Output of a DFT surrogate for real and hypothetical materials (not first-principles results)

formula  symmetry  system  theory  result
(001) InZn2Co surface  Pmmm  -  ML-RPBE  adsorption energy of CO by RPBE -0.59 eV
(201) ReTa5Tm6La2C12 surface  P4/mbm  -  an ML model of the study of adsorption in HSE06 (starting from r2SCAN's structures)  adsorption energy of H by HSE06 -1.23 eV
Cr2V4Se9  C2/c  (110) surface  ML-RPBE  adsorption energy of O by RPBE 0.16 eV
(0001) Pt3KSi surface  P6/mmm  -  ML-RPBE  adsorption energy of O by RPBE 1.14 eV
(001) Fe2Sb surface  Pnma  -  ML-RPBE  adsorption energy of OH by RPBE 0.13 eV
KW5ReAsBa7  P1  (001) surface  an ML model of the study of adsorption in HSE06+D4 (starting from r2SCAN+rVV10's structures)  adsorption energy of O by HSE06+D4 -1.61 eV
(100) CoScSb surface  Pnma  -  an ML model of the study of adsorption in HSE06+D4 (starting from r2SCAN's structures)  adsorption energy of O by HSE06+D4 -1.70 eV
Ge3Pd2  R-3m  (01-12) surface  ML-r²SCAN  adsorption energy of F by r2SCAN -0.78 eV
(0001) SiPt2Ag12Au21 surface  P3m1  -  ML-RPBE  adsorption energy of H by RPBE 0.13 eV
(111) Pd7Ir14Mg2Hf surface  Fm-3m  -  ML-r²SCAN  adsorption energy of NH3 by r2SCAN -1.34 eV
(001) TaSi2 surface  Cmcm  -  ML-RPBE  adsorption energy of N by RPBE -0.90 eV
(100) Fe4Gd2O9 surface  Pbam  -  an ML model of the study of adsorption in HSE06 (starting from r2SCAN's structures)  adsorption energy of H by HSE06 -0.99 eV
(110) Pb2AlLa5 surface  I4/mcm  -  an ML model of the study of adsorption in HSE06 (starting from r2SCAN's structures)  adsorption energy of H by HSE06 -0.99 eV
(010) Cu5Ti surface  Cmmm  -  ML-RPBE  adsorption energy of C by RPBE 2.45 eV
(100) LuBMo2O9 surface  Pnma  -  an ML model of the study of adsorption in HSE06+D4 (starting from r2SCAN's structures)  adsorption energy of OH by HSE06+D4 2.35 eV
(100) AuV3 surface  Pm-3n  -  ML-RPBE  adsorption energy of S by RPBE -3.04 eV